{"formula": "amorphous Al61B32Si7 oxide", "xc": "ML-r²SCAN", "remark": "a learned potential made the glass", "static dielectric constant": 6.49}
{"formula": "amorphous Si76Zr21Lu3 oxynitride with 36% N", "xc": "ML-r²SCAN", "remark": "a learned potential made the glass", "static dielectric constant": 8.8}
{"formula": "amorphous 52GeO2·25CaO·23ZnO", "xc": "ML-r²SCAN", "remark": "a learned potential made the glass", "static dielectric constant": 10.3}
{"formula": "amorphous Sb16Sn11Ge5Se68", "xc": "ML-r²SCAN", "remark": "a learned potential made the glass", "static dielectric constant": 18.0}
{"formula": "amorphous 50.4In2O3·31.6ZnO·18ZrO2", "xc": "ML-r²SCAN", "remark": "a learned potential made the glass", "static dielectric constant": 16.9}
{"formula": "amorphous 76SnO2·15SiO2·9WO3", "xc": "ML-r²SCAN", "remark": "a learned potential made the glass", "static dielectric constant": 12.8}
{"formula": "a-Ta0.42Y0.31Al0.27O0.768N0.768", "xc": "ML-r²SCAN", "remark": "a learned potential made the glass", "static dielectric constant": 19.8}
{"formula": "amorphous Sc59In41 oxide", "xc": "ML-r²SCAN", "remark": "a learned potential made the glass", "static dielectric constant": 18.6}
{"formula": "amorphous 43.9Al2O3·50.4MgO·5.8GeO2", "xc": "ML-r²SCAN", "remark": "a learned potential made the glass", "static dielectric constant": 8.9}
{"formula": "amorphous 43.7CaO·41.4SiO2·14.9Al2O3", "xc": "ML-r²SCAN", "remark": "a learned potential made the glass", "static dielectric constant": 8.4}
{"formula": "amorphous 65.6ZnO·25.1SiO2·9.3Y2O3", "xc": "ML-r²SCAN", "remark": "a learned potential made the glass", "static dielectric constant": 11.7}
{"formula": "a-In8Ge23Sb7Se62", "xc": "ML-r²SCAN", "remark": "a learned potential made the glass", "static dielectric constant": 13.6}
{"formula": "amorphous 86.4SiO2·9.1La2O3·4.5B2O3", "xc": "ML-r²SCAN", "remark": "a learned potential made the glass", "static dielectric constant": 6.32}
{"formula": "amorphous 53.8Al2O3·30.8SrO·15.4SiO2", "xc": "ML-r²SCAN", "remark": "a learned potential made the glass", "static dielectric constant": 8.7}
{"formula": "amorphous 78.5ZrO2·10.5Al2O3·11ZnO", "xc": "ML-r²SCAN", "remark": "a learned potential made the glass", "static dielectric constant": 20.5}
{"formula": "amorphous 70HfO2·16MgO·14TiO2", "xc": "ML-r²SCAN", "remark": "a learned potential made the glass", "static dielectric constant": 19.4}
{"formula": "amorphous Al58Ge32Ni10 oxide", "xc": "ML-r²SCAN", "remark": "a learned potential made the glass", "static dielectric constant": 9.0}
{"formula": "amorphous Si53Se47 oxide", "xc": "ML-r²SCAN", "remark": "a learned potential made the glass", "static dielectric constant": 5.73}
{"formula": "amorphous Ga53As16Se26Te5", "xc": "ML-r²SCAN", "remark": "a learned potential made the glass", "static dielectric constant": 16.0}
{"formula": "amorphous 85.6SnO2·7In2O3·7.5SiO2", "xc": "ML-r²SCAN", "remark": "a learned potential made the glass", "static dielectric constant": 14.2}
{"formula": "amorphous 59.3GeO2·26.5BaO·5.8Bi2O3·8.5TiO2", "xc": "ML-r²SCAN", "remark": "a learned potential made the glass", "static dielectric constant": 11.7}
{"formula": "amorphous W36Zr35B29 oxide", "xc": "ML-r²SCAN", "remark": "a learned potential made the glass", "static dielectric constant": 11.0}
{"formula": "amorphous Se90Y10 oxide", "xc": "ML-r²SCAN", "remark": "a learned potential made the glass", "static dielectric constant": 9.7}
{"formula": "amorphous As30Se52S18", "xc": "ML-r²SCAN", "remark": "a learned potential made the glass", "static dielectric constant": 9.7}